Q: What does ML-r²SCAN give for the (021) surface of CaAuIn2 (Cmcm)?
A: The surface energy is 0.79 J/m2.

Task: estimate the ML-r²SCAN result for the (10-1) surface of Y3Sc2S7 (C2/m).
Answer: surface energy 0.65 J/m2

Q: What does ML-r²SCAN give for the (20-1) surface of Y6Ni2HgB2Mo7 (C2/m)?
A: The surface energy is 1.54 J/m2.

Task: estimate the ML-r²SCAN result for the (21-30) surface of Ge2Cu (P63/mmc).
Answer: surface energy 0.71 J/m2

Task: estimate the ML-r²SCAN result for the (0001) surface of Ca2CoIr3 (R-3m).
Answer: surface energy 1.49 J/m2

Task: estimate the ML-r2SCAN+rVV10 result for the (11-1) surface of Sc3AsS2 (C2/m).
Answer: surface energy 1.10 J/m2

Task: estimate the ML-r²SCAN result for the (331) surface of Hf6Al6N (Fd-3m).
Answer: surface energy 2.00 J/m2

Task: estimate the ML-r2SCAN+U result for the (20-1) surface of Ba2Ti6O13 (C2/m).
Answer: surface energy 0.92 J/m2